Predictions of a model fitted to DFT for known or invented materials (not first-principles results)

At the ML-DFT-r2SCAN level, Ti$_2$Ta$_4$Si$_3$C$_3$ (C2/c) shows an estimated electronic band gap of 0.0 eV.

At the ML-r2SCAN+rVV10 level, TlCoSb$_2$ (P$\bar{3}$m1) shows an estimated electronic band gap of 0.0 eV.

According to ML-DFT-r2SCAN, CdBeCr$_4$S$_8$ (F$\bar{4}$3m) has an estimated electronic band gap of 1.6 eV.

According to ML-DFT-r2SCAN, ScRhIrIn (F$\bar{4}$3m) has an estimated electronic band gap of 0.0 eV.

At the ML-r2SCAN+rVV10 level, Na3PS4 (I-43m) shows an estimated electronic band gap of 2.6 eV.

According to ML-r2SCAN+rVV10, Cs2AgBi (Cmcm) has an estimated electronic band gap of 1.2 eV.

According to ML-DFT-r2SCAN, Ta$_{10}$Nb$_4$C$_3$N$_6$O (Amm2) has an estimated electronic band gap of 0.0 eV.

At the ML-DFT-r2SCAN level, Y$_2$In$_3$Ni$_2$Ag$_3$ (Pmm2) shows an estimated electronic band gap of 0.0 eV.

At the ML-DFT-r2SCAN level, Na3WN3 (Cmc21) shows an estimated electronic band gap of 2.2 eV.

At the ML-DFT-r2SCAN level, LaMgAgZn (F$\bar{4}$3m) shows an estimated electronic band gap of 0.0 eV.

At the ML-DFT-r2SCAN level, Zr$_6$Ag$_5$Au (Immm) shows an estimated electronic band gap of 0.0 eV.

According to ML-DFT-r2SCAN, Gd$_7$ZrSc$_8$Ge$_8$ (I4/mmm) has an estimated electronic band gap of 0.0 eV.

At the ML-DFT-r2SCAN level, Y$_2$PdCu$_3$ (Pmm2) shows an estimated electronic band gap of 0.0 eV.

At the ML-DFT-r2SCAN level, Nb$_4$NiGe (I422) shows an estimated electronic band gap of 0.0 eV.

At the ML-r2SCAN+rVV10 level, NaGaSe$_2$ (I$\bar{4}$m2) shows an estimated electronic band gap of 1.1 eV.

At the ML-DFT-r2SCAN level, Ce$_2$Ti$_8$Si$_4$Ni$_3$Pt$_5$ (Pmm2) shows an estimated electronic band gap of 0.0 eV.

According to ML-DFT-r2SCAN, BaLa2TiN4 (Cmcm) has an estimated electronic band gap of 1.4 eV.

According to ML-DFT-r2SCAN, ZrTa$_3$C$_4$ (Cmmm) has an estimated electronic band gap of 0.0 eV.

According to ML-DFT-r2SCAN, MnSi$_4$MoP$_4$W (P2/m) has an estimated electronic band gap of 0.0 eV.

According to ML-r2SCAN+rVV10, NaAuBr$_4$ (P2$_1$/c) has an estimated electronic band gap of 1.3 eV.

At the ML-DFT-r2SCAN level, Cu$_2$HgGe$_3$O$_9$ (R$\bar{3}$) shows an estimated electronic band gap of 1.5 eV.

According to ML-DFT-r2SCAN, Mg3Zr3Zn4Ir12Pd2 (R-3m) has an estimated electronic band gap of 0.0 eV.

At the ML-DFT-r2SCAN level, Sr$_2$Pd$_3$O$_8$ (C2/m) shows an estimated electronic band gap of 1.2 eV.

At the ML-DFT-r2SCAN level, Co$_6$GaSn (Cm) shows an estimated electronic band gap of 0.0 eV.